Formula & Symmetry & System & Theory & Remark & Defect formation energy E_f (E_F at midgap, most favorable chemical potentials) [eV] \\
\hline
BaBS₃ & P2₁/c, no. 14 & Br-on-S substitution (Br_S) & an ML model of the study of a defect (r²SCAN, against HSE06's band edges) & further charges may be stable & 1.74 \\